Estimates, from a fitted model

ML-estimated bandgap [eV]
SiH4O4 | 7.85
Al6C3N1.4P0.6 | 1.75
Tm2SnS5 | 1.50
Eu3P2Se8 | 1.89
CuGeAs0.85Tb0.15Se | 1.06
Nb6VSb3S25 | 1.28
tetragonal ZnSn0.98Si0.02Sb2 (I-42d, #122) | 0.36
SrAg2SnSe4 | 1.23